Estimated by a model fitted to DFT

Within ML-HSE06, a nearest-neighbor pair of Nb substituting for Hf and F substituting for O in baddeleyite-type HfO2 (remark: shallow levels aren't counted) is found to have a +1/0 level, VBM-referenced of 4.12 eV.

A complex of S on the C sublattice and As occupying one Si site at nearest-neighbour separation in 4H-SiC (space group P63mc) was studied in surrogate HSE06 (remark: shallow levels aren't counted), where its +2/+1 level below the conduction band minimum equals 1.62 eV.

Rhenium on the aluminum site next to silicon replacing an aluminum atom in α-Al2O3 was studied in ML-HSE06 (remark: shallow levels aren't counted), where its -2/-3 level relative to the VBM equals 7.68 eV.